The Ta_Mo defect in triclinic Ag₂Mo₂O₇ was studied in ML-HSE06 (remark: further charges may be stable), where its (0/-) charge transition level above the VBM equals 0.57 eV. Within ML-r2SCAN with HSE06 band edges, the N_Se defect in GeIrSe (P2₁, #4) (remark: further charges may be stable) is found to have a (0/-) charge transition level above the VBM of 0.34 eV. The W_Sb defect in Ag₃SbS₄ (Pmn2₁, #31) was studied in ML-r2SCAN with HSE06 band edges (remark: further charges may be stable), where its (0/-) charge transition level above the VBM equals 1.34 eV. Within ML-r2SCAN with HSE06 band edges, N on O's site in MgSO4·H2O (C2/c) (remark: further charges may be stable) is found to have a (0/-) charge transition level above the VBM of 2.69 eV. Within ML-HSE06, the Mg_Ga defect in ordered GaAs₀.₇₅P₀.₂₅ (P4̄3m, #215) (remark: further charges may be stable) is found to have a (0/-) charge transition level above the VBM of 0.04 eV. The W_Hf defect in ordered Hf₀.₂₅Ti₀.₇₅O₂ (P1̄, #2) was studied in ML-r2SCAN with HSE06 band edges (remark: further charges may be stable), where its (0/-) charge transition level above the VBM equals 3.65 eV. Within ML-r2SCAN with HSE06 band edges, the F_As defect in As₄Te₆ (I4̄, #82) (remark: further charges may be stable) is found to have a (0/-) charge transition level above the VBM of 0.52 eV. Within ML-HSE06, the Mo_Mg defect in MgMoO₄ (C2/m, #12) (remark: further charges may be stable) is found to have a (0/-) charge transition level above the VBM of 4.95 eV.